Y3Ni10Ge6C (P2) by ML-r²SCAN → interband ε2 (3 eV) 10.9
YZrNiIr (Cmce) by ML-r²SCAN → interband ε2 (3 eV) 14.4
BaCdInBi₂ (P6₃/mmc, no. 194) by ML-r2SCAN+rVV10 → interband ε2 (3 eV) 17.5
Ca₂RhSn₂ (C2/m, no. 12) by ML-r²SCAN → interband ε2 (3 eV) 9.1
Hf₂Rh₅Pt (Pbam, no. 55) by ML-r²SCAN → interband ε2 (3 eV) 22.6
Hf₂Pt₃Ir₃ (Pm, no. 6) by ML-r²SCAN → interband ε2 (3 eV) 24.2
LaPdPtGa (P-6m2) by ML-r²SCAN → interband ε2 (3 eV) 11.5
NdRbGeS (R3̄m, no. 166) by ML-r2SCAN+rVV10 → interband ε2 (3 eV) 6.02